Machine-learning estimates, not calculations

## C15 NdPt2(111) deposited on hexagonal Ti(10-10)
surrogate r2SCAN+rVV10 results
work of separation: 3.92 J m⁻²

## hexagonal ZnO(10-10) deposited on tetragonal SrO2(001)
surrogate r2SCAN+rVV10 results
work of separation: 0.83 J m⁻²